{"formula": "amorphous Si51Al26B13Zr10 oxynitride with 16% N", "xc": "ML-r²SCAN", "remark": "a learned potential made the glass", "static dielectric constant": 6.51}